Learned estimates of DFT results for known or invented materials:

We ran ML-DFT-HSE06 on a Mg antisite on the P site (Mg(P)) in NaMg4P3 [R-3m, No. 166] (remark: further charges may be stable) and found that its (+/0) thermodynamic transition level above the valence band edge is 1.32 eV.

We ran ML-DFT-HSE06 on Cl at the S position (Cl(S)) in strontium trisulfide [P-421m, No. 113] (remark: further charges may be stable) and found that its (+/0) thermodynamic transition level above the valence band edge is 0.69 eV.